Machine-learning estimates, not calculations

Formula; Symmetry; System; Method; Remark; Result
monoclinic HfO2; P21/c; Nb on Hf's site next to interstitial Cu; ML-estimated HSE06; -; association energy (Nb_Hf (q = 0) + Cuᵢ (q = +1) ⇌ (Nb_Hf–Cuᵢ) (q = +1), energy cost of separating the pair) 0.32 eV
α-GaN; -; substitutional silver on the gallium site adjacent to substitutional fluorine on the nitrogen site (Ag_Ga–F_N); ML-estimated HSE06; shallow levels aren't counted; (+/0) defect level above the top of the valence band 0.65 eV
monoclinic ZrO₂; -; substitutional titanium on the zirconium site adjacent to a manganese interstitial defect (Ti_Zr–Mnᵢ); estimated HSE06; -; association energy (Ti_Zr (q = 0) + Mnᵢ (q = +3) ⇌ (Ti_Zr–Mnᵢ) (q = +3), energy cost of separating the pair) 0.63 eV
A-type La₂O₃; -; substitutional strontium on the lanthanum site adjacent to a copper interstitial defect (Sr_La–Cuᵢ); ML-HSE06; shallow levels aren't counted; (0/2-) defect level above the top of the valence band 4.64 eV
2H-MoS2; P63/mmc; Cl on S's site next to Zr on Mo's site; ML-predicted HSE06; -; association energy (Cl_S (q = +1) + Zr_Mo (q = -2) ⇌ (Cl_S–Zr_Mo) (q = -1), energy cost of separating the pair) 1.27 eV
hcp Co; P6₃/mmc, hexagonal; diffusion of cobalt-site nitrogen via cobalt vacancies; estimated r2SCAN; -; migration barrier 0.95 eV
alpha-Al₂O₃; R3̄c, rhombohedral; substitutional nitrogen on the oxygen site adjacent to a manganese interstitial defect (N_O–Mnᵢ); ML-HSE06; -; association energy (N_O (q = +1) + Mnᵢ (q = +3) ⇌ (N_O–Mnᵢ) (q = +4), energy cost of separating the pair) 0.43 eV
HfSiO4; I41/amd; N migration by the interstitial mechanism, zircon-type, charge +1; estimated r2SCAN; -; migration barrier 1.78 eV
beta-Ga₂O₃; C2/m, monoclinic; substitutional chlorine on the oxygen site adjacent to substitutional niobium on the gallium site (Cl_O–Nb_Ga); surrogate HSE06; shallow levels aren't counted; (2+/+) defect level above the top of the valence band 3.01 eV
ordered Hf₀.₅Zr₀.₅O₂; Pc, monoclinic; substitutional lithium on the zirconium site adjacent to a vacancy on the zirconium sublattice (Li_Zr–V_Zr), ordered alloy; ML-estimated HSE06; -; association energy (Li_Zr (q = -3) + V_Zr (q = 0) ⇌ (Li_Zr–V_Zr) (q = -3), energy cost of separating the pair) 1.15 eV
rhombohedral perovskite AlLaO₃; -; substitutional arsenic on the aluminum site adjacent to substitutional iodine on the oxygen site (As_Al–I_O); ML-HSE06; -; association energy (Fermi energy at the valence band edge, energy cost of separating the pair) -0.91 eV
tetragonal TiSrO₃; I4/mcm, tetragonal; substitutional carbon on the strontium site adjacent to substitutional gallium on the titanium site (C_Sr–Ga_Ti); surrogate HSE06; shallow levels aren't counted; (+/-) defect level above the top of the valence band 2.37 eV
zinc-blende GaP; -; substitutional carbon on the gallium site adjacent to substitutional carbon on the phosphorus site (C_Ga–C_P); estimated HSE06; -; association energy (neutral pair from neutral constituents, energy cost of separating the pair) 2.4 eV
zinc-blende ZnS; -; substitutional carbon on the zinc site adjacent to an oxygen interstitial defect (C_Zn–Oᵢ); surrogate HSE06; -; association energy (C_Zn (q = 0) + Oᵢ (q = -2) ⇌ (C_Zn–Oᵢ) (q = -2), energy cost of separating the pair) 0.96 eV
bixbyite In₂O₃; Ia3̄, cubic; substitutional hafnium on the indium site adjacent to a copper interstitial defect (Hf_In–Cuᵢ); ML-estimated HSE06; -; association energy (Hf_In (q = +1) + Cuᵢ (q = +2) ⇌ (Hf_In–Cuᵢ) (q = +3), energy cost of separating the pair) -0.71 eV
zinc-blende InP; F4̄3m, cubic; substitutional gallium on the phosphorus site adjacent to substitutional magnesium on the indium site (Ga_P–Mg_In); ML-HSE06; shallow levels aren't counted; (3+/+) defect level above the top of the valence band 0.39 eV
diamond (C); -; substitutional platinum dopant adjacent to a manganese interstitial defect (Pt_C–Mnᵢ); surrogate HSE06; -; association energy (Pt_C (q = 0) + Mnᵢ (q = +1) ⇌ (Pt_C–Mnᵢ) (q = +1), energy cost of separating the pair) 3.36 eV
GaSb; F-43m; Ta migration by the interstitial mechanism, zinc-blende, charge +2; estimated r2SCAN; -; migration barrier 1.61 eV
wurtzite AlN; -; substitutional beryllium on the aluminum site adjacent to a carbon interstitial defect (Be_Al–Cᵢ); ML-HSE06; -; association energy (neutral pair from neutral constituents, energy cost of separating the pair) 3.34 eV
fluorite-type CaF₂; Fm3̄m, cubic; diffusion of calcium-site silicon via calcium vacancies, q = -2; surrogate HSE06; -; migration barrier 1.71 eV
cubic Y₂O₃; -; substitutional lanthanum on the yttrium site adjacent to substitutional sodium on the yttrium site (La_Y–Na_Y); surrogate HSE06; -; association energy (La_Y (q = 0) + Na_Y (q = -2) ⇌ (La_Y–Na_Y) (q = -2), energy cost of separating the pair) 0.1 eV
GeO2; P3121; Y migration by the interstitial mechanism, α-quartz, charge +3; ML-r2SCAN; -; migration barrier 0.69 eV
c-Si; -; iron interstitial defect adjacent to a silicon self-interstitial (Feᵢ–Siᵢ); ML-estimated HSE06; -; association energy (neutral pair from neutral constituents, energy cost of separating the pair) 1.55 eV
cubic BAs; F4̄3m, cubic; substitutional tin on the boron site adjacent to a potassium interstitial defect (Sn_B–Kᵢ); ML-HSE06; shallow levels aren't counted; (2+/0) defect level above the top of the valence band 1.69 eV
low quartz (SiO₂); -; substitutional tellurium on the oxygen site adjacent to a vacancy on the silicon sublattice (Te_O–V_Si); ML-predicted HSE06; -; association energy (Fermi energy at the conduction band edge, energy cost of separating the pair) 2.2 eV
ordered crystalline ZnGaInO₄; P2/m, monoclinic; migration of the rhenium interstitial, q = +1; ML-HSE06; -; migration barrier 1.02 eV
zinc-blende ZnSe; F-43m; Ge on Zn's site next to N on Se's site; ML-estimated HSE06; -; association energy (Ge_Zn (q = +2) + N_Se (q = -1) ⇌ (Ge_Zn–N_Se) (q = +1), energy cost of separating the pair) 1.31 eV
wurtzite ZnO; P6₃mc, hexagonal; migration of the selenium interstitial, q = +6; surrogate r2SCAN; -; migration barrier 2.39 eV
alpha-SnO; P4/nmm, tetragonal; substitutional niobium on the tin site adjacent to a cobalt interstitial defect (Nb_Sn–Coᵢ); ML-estimated HSE06; shallow levels aren't counted; (3+/2+) defect level above the top of the valence band 0.13 eV
rhombohedral TaLiO₃; R3c, rhombohedral; migration of the gold interstitial, q = -1; ML-predicted r2SCAN; -; migration barrier 1.31 eV
zinc-blende CdTe; F4̄3m, cubic; substitutional strontium on the cadmium site adjacent to a manganese interstitial defect (Sr_Cd–Mnᵢ); surrogate HSE06; -; association energy (Fermi energy at mid-gap, energy cost of separating the pair) 0.18 eV
2H-WS₂; -; substitutional titanium on the tungsten site adjacent to a vacancy on the tungsten sublattice (Ti_W–V_W); ML-HSE06; -; association energy (Ti_W (q = 0) + V_W (q = 0) ⇌ (Ti_W–V_W) (q = 0), energy cost of separating the pair) 0.81 eV